monoclinic AuGeP (C2, #5) by ML-r2SCAN + spin-orbit coupling → α (VB spin splitting) 0.4806 eV Å